Si0.78Zr0.19Mg0.03O1.97 glass
functional: ML-r²SCAN+rVV10
remark: a learned potential made the glass
formation energy: -3.08 eV/atom

amorphous Sc50Hf32Pb18 oxide
functional: ML-r²SCAN+rVV10
remark: a learned potential made the glass
formation energy: -3.39 eV/atom

glassy Y0.74B0.23Si0.03
functional: ML-r2SCAN meta-GGA
remark: a learned potential made the glass
formation energy: -0.06 eV/atom

Si0.53Ca0.3Zr0.17O1.7 glass
functional: ML-r²SCAN+rVV10
remark: a learned potential made the glass
formation energy: -3.23 eV/atom

Al0.72Mg0.28O1.36 glass
functional: ML-r²SCAN+rVV10
remark: a learned potential made the glass
formation energy: -3.16 eV/atom

amorphous Fe45Co40B15
functional: ML-r2SCAN meta-GGA
remark: a learned potential made the glass
formation energy: 0.03 eV/atom

Sn0.37Ge0.3S0.23Te0.1 glass
functional: ML-r²SCAN+rVV10
remark: a learned potential made the glass
formation energy: -0.05 eV/atom

silicon aluminum oxynitride glass (Al/(Si+Al) = 0.21, N/(N+O) = 0.68)
functional: ML-r²SCAN+rVV10
remark: a learned potential made the glass
formation energy: -1.66 eV/atom

Ta0.64P0.36O2.5 glass
functional: ML-r²SCAN+rVV10
remark: a learned potential made the glass
formation energy: -2.78 eV/atom

P0.7In0.16Si0.14O2.27 glass
functional: ML-r²SCAN+rVV10
remark: a learned potential made the glass
formation energy: -2.35 eV/atom

calcium silicon yttrium boron oxynitride glass (Si/(Ca+Si+Y+B) = 0.29, Y/(Ca+Si+Y+B) = 0.25, B/(Ca+Si+Y+B) = 0.05, N/(N+O) = 0.15)
functional: ML-r²SCAN+rVV10
remark: a learned potential made the glass
formation energy: -3.07 eV/atom

Ge0.46Te0.21Se0.2Si0.13 glass
functional: ML-r²SCAN+rVV10
remark: a learned potential made the glass
formation energy: 0.00 eV/atom

amorphous Si66Y19B9Al6 oxide
functional: ML-r²SCAN+rVV10
remark: a learned potential made the glass
formation energy: -3.11 eV/atom

amorphous Se43Hf36La11Y10 oxide
functional: ML-r²SCAN+rVV10
remark: a learned potential made the glass
formation energy: -2.59 eV/atom

boron-hydrogen glass (96 at.% B and 4 at.% H, mass density 2.381 g cm⁻³)
functional: ML-r²SCAN+rVV10
remark: a learned potential made the glass
formation energy: 0.23 eV/atom

Zr0.92Ta0.08O2.04 glass
functional: ML-r²SCAN+rVV10
remark: a learned potential made the glass
formation energy: -3.61 eV/atom